Formula & Symmetry & Functional & R(633 nm) [%] \\
\hline
CdSr2Lu2 & Cmmm & ML-r2SCAN & 56.7 \\
Sn3In2ZnLa3 & P6_3/mmc & ML-r2SCAN & 54.3 \\
Cr3MoV6 & P2_1/m & ML-r2SCAN & 57.4 \\
Au3Ag4Ti3Mg2 & Cmmm & ML-r2SCAN & 58.0 \\
Y12SrBa2S18 & P4/nmm & ML-r2SCAN & 7.2 \\
La2Rh3NbGe4 & P-4m2 & ML-r2SCAN & 51.0 \\
Sr4PuGa3AgHg8 & P-43m & ML-r2SCAN & 63.0 \\
Au2CuCa5 & Pbam & ML-r2SCAN & 71.6 \\
Al2TiTbLiSi2 & Pnma & ML-r2SCAN & 52.2 \\
SeAl6Bi2 & P2/m & ML-r2SCAN+rVV10 & 65.7 \\
Pt2Rh2Ru & P-3m1 & ML-r2SCAN & 79.7 \\
Ga3Au2Sr2 & C2/m & ML-r2SCAN & 62.1 \\
Sc4Ta4Fe3Ni2Hg5 & I4/mmm & ML-r2SCAN & 52.4 \\
AgRhRuNb & I-4m2 & ML-r2SCAN & 60.0 \\
YZn10IrPb14 & C2/m & ML-r2SCAN & 69.6 \\
Ag2Mg3Ca3 & P-62m & ML-r2SCAN & 80.5 \\
Al3ZnRh4Ca2 & P-4m2 & ML-r2SCAN & 61.3 \\
Rh9Pt3Ni2Al4 & P-3m1 & ML-r2SCAN & 66.3 \\
ZnAu5La & I-4m2 & ML-r2SCAN & 62.5 \\
CaZrNb2Sb3Ir6 & Pmmm & ML-r2SCAN & 49.7 \\
In12H6Fe & R-3 & ML-r2SCAN & 70.5 \\
AgPd2Zn4 & P2/m & ML-r2SCAN+rVV10 & 75.1 \\
ScNb4Al2HgPd3 & P-4m2 & ML-r2SCAN & 57.5 \\
La8As3Se4S & R-3m & ML-r2SCAN+rVV10 & 10.8 \\
Rh4InAl3Ti8 & Imm2 & ML-r2SCAN & 55.3 \\
Sc2Al2Pt & Cm & ML-r2SCAN & 54.7 \\
PtCuZn3 & C2/c & ML-r2SCAN & 72.8 \\
SrRu2Al5 & Immm & ML-r2SCAN & 59.4 \\
PtMg11Y & C2/m & ML-r2SCAN & 70.4 \\
F2PdZnAl6 & R-3m & ML-r2SCAN & 56.3 \\
AlMg2PtBa & Imm2 & ML-r2SCAN & 67.3 \\
Sc18InNi15Ge3Pt3 & Pmmm & ML-r2SCAN & 41.6 \\